Please note that all values here are machine-learned estimates of the indicated method's results, not actual calculations or measurements. Some random noise has been added.

With exchange and correlation described by ML-predicted r2SCAN+rVV10, the film-substrate work of separation (including relaxation, with the impurity remaining on the surface where it is more stable) for Au(111)/TaSi2(10-11) with 4.5e14 sulfur atoms per square centimetre between film and substrate (remark: this method has passed no lab check, and failed one on pairs that react) is 1.0 J/m^2.
According to ML-predicted r2SCAN+rVV10, the work of separation (relaxed separated slabs minus the joined interface, per unit area, with the impurity on its preferred side) for the In(101)/Si2N2O(010) interface with nitrogen at 0.44 monolayer coverage (remark: this method failed its lab check) equals about 1.6 J/m^2.
With exchange and correlation described by ML-predicted r²SCAN, the separation energy per unit area (after relaxation, impurity kept on the side that minimizes the energy) for the Ir(001)/Nb2C(01-11) junction incorporating 7.9 atoms of fluorine per square nanometre (remark: not checked against measurements) is 0.3 J/m^2.
As for Ru(0001) deposited over 6.9 atoms/nm² of silicon on LiF(001) (remark: this method failed a lab check: a work of adhesion's change between two substrates), the separation energy per unit area (after relaxation, impurity kept on the side that minimizes the energy) with ML-predicted r2SCAN+rVV10 comes out at about 0.5 J/m^2.
This section concerns MgF2(100) coated with NiAl(110), with chlorine at 10.0 atoms per nm² at the boundary (remark: not checked against measurements), whose relaxed separation work (lower of the values for leaving the impurity on the film or on the substrate) in ML-predicted r²SCAN is about 0.0 J/m^2.
For Al3Sc(111) on Ta2C(01-11) with 0.88 ML of nitrogen where the two meet (remark: this method has passed no lab check, and failed one on pairs that react), the relaxed work of separation (cost per unit area of detaching the film, with the impurity on the more favourable face) at the ML-predicted r2SCAN+rVV10 level of theory is 1.96 J/m^2.
Note that the ML-predicted r2SCAN+rVV10 relaxed separation energy per unit area for Sb(0001) in contact with C54-structured TiSi2(001) across an interface containing 2/3 ML of oxygen (remark: this method has passed no lab check, and failed one on pairs that react) is 0.53 J/m^2.
ML-predicted r²SCAN relaxed work of adhesion for an overlayer of Ag(111) on baddeleyite-structured ZrO2(111) with fluorine at an areal density of 10.1 nm^-2 at the buried interface (remark: not checked against measurements): 1.3 J/m^2.
For Ag(111) on MoO2(010) with carbon at a dose of 9.3e14 cm^-2 where the two meet (remark: this method has passed no lab check, and failed one on pairs that react), the ML-predicted r2SCAN+rVV10 relaxed separation energy per unit area is about 0.4 J/m^2.
For TaSi2(10-11) coated with Tl(0001), with boron at 0.86 monolayer coverage at the boundary (remark: this method has passed no lab check, and failed one on pairs that react), the interfacial work of separation (both surfaces relaxed, impurity retained by the one that binds it more strongly) expected from ML-predicted r2SCAN+rVV10 is 1.1 J/m^2.
Method: ML-predicted r2SCAN+rVV10; property: interfacial work of separation; structure: Sn(100)/LaOBr(001) with 2.9 chlorine atoms per square nanometre between film and substrate (remark: this method failed a lab check: a work of adhesion's change between two substrates); value: 0.33 J/m^2.
Modelling a film of Zr(0001) on Hf-terminated HfB2(0001) with titanium at 0.57 monolayer coverage at the interface (remark: this method has passed no lab check, and failed one on pairs that react) with ML-predicted r2SCAN+rVV10, one finds that the interfacial work of separation (both surfaces relaxed, impurity retained by the one that binds it more strongly) is 4.2 J/m^2.
ML-predicted r²SCAN predicts the work of separation for the In(101)/HfC(110) junction incorporating nitrogen impurities at 1.1e15 cm⁻² (remark: not checked against measurements) to be about 1.1 J/m^2.
For Pd(111)/SrSnO3(001) with 5.4 atoms of sulfur per square nanometre between film and substrate (remark: this method failed a lab check: a work of adhesion's change between two substrates), the ML-predicted r2SCAN+rVV10 relaxed work of adhesion is 0.5 J/m^2.
